Machine-learning estimates, not calculations

- 4H-SiC (P63mc), N_Si-F_i complex: ML-estimated HSE06 (remark: shallow levels aren't counted) thermodynamic 0/-1 level above the valence band 2.7 eV
- zinc-blende GaAs (F-43m), O on As's site next to interstitial vanadium (V, which isn't a vacancy): ML-HSE E_bind (isolated defects minus complex) for (O_As–vanadiumᵢ) (q = +2) from O_As (q = +1) + vanadiumᵢ (q = +1) 0.34 eV
- rock-salt MgO, Cl at a site normally held by O directly beside the Ti_Mg substitutional defect: surrogate HSE06 binding energy (positive if they attract) (Cl_O(+1) + Ti_Mg(+1) → Cl_O–Ti_Mg(+2)) -0.36 eV
- Ga2O3, 0 state of interstitial Ge atoms, β-phase: ML-r2SCAN energy barrier for diffusion (excluding formation) 0.41 eV